Every entry in this file is a machine-learned estimate of what the listed functional would return, not a calculated or measured result. Some random noise has been added.

Estimated HSE06 | a single Zn atom replacing Mo in the first coordination shell of an extra vanadium atom on the monolayer in monolayer MoSe2 (remark: all defects neutral) | binding energy | 3.96 eV
If you need the binding energy (drop in energy from two distant neutral defects to one neutral pair) for Cr at an interstitial site and S occupying one F site on neighbouring sites in fluorite CaF2, estimated HSE06 gives 6.37 eV.
The estimated HSE06 prediction for the neutral complex binding energy of Cd at a site normally held by Cu directly beside Ni substituting for Cu in cuprite Cu2O is 1.1 eV.
For the dopant-decorated vacancy BP2V in silicon, the estimated HSE06 total complex binding energy (summed formation energies of the neutral constituents minus that of the neutral cluster) is about 4.4 eV.
As for the Cu(001)-on-Sb2O3(100) (valentinite structure) interface carrying 2.3 N atoms per square nanometre (remark: this method failed a lab check: a work of adhesion's change between two substrates), the relaxed work of separation (impurity left on the energetically preferred surface) with estimated r2SCAN+rVV10 comes out at 0.3 J/m².
The value we adopt for the estimated HSE06 complex binding energy (sum of the two neutral formation energies minus that of the neutral pair) of a single As atom replacing Ga and a vacancy on the Ga sublattice in adjacent positions in the zinc-blende GaSb lattice is 1.47 eV.
We consider a single Fe interstitial directly beside a single Mg atom replacing Hf in polar orthorhombic HfO2 (remark: all defects neutral), for which the estimated HSE06 pairwise binding energy is about 5.7 eV.
For Nb(110) on YB-ended YB2(11-21) (aluminium diboride structure) with 3.1e14 atoms/cm² of N trapped beneath the film (remark: this method has passed no lab check, and failed one on pairs that react), the estimated r2SCAN+rVV10 work of separation (relaxed separated slabs minus the joined interface, per unit area, with the impurity on its preferred side) is about 3.5 J/m².
With the estimated HSE06 functional, the binding energy (cost of moving the two defects far apart, all species neutral) for Zr on the B sublattice directly beside an extra Ni atom between lattice sites in BAs works out to 1.7 eV.
If estimated r2SCAN+rVV10 is used for Rh(111) bonded to rutile-type MgF2(101) with 4.9e14 atoms/cm² of Cl in between (remark: this method failed a lab check: a work of adhesion's change between two substrates), the resulting relaxed adhesion energy (work per area to split the interface, minimized over which surface keeps the impurity) is 0.4 J/m².
Next is an interface holding Cl at a dose of 1.2e15 cm^-2 between In(101) and Al-ended γ-LiAlO2-type LiAlO2(101) (remark: not checked against measurements), where estimated r2SCAN puts the relaxed work of separation (impurity left on the energetically preferred surface) at about 0.95 J/m².
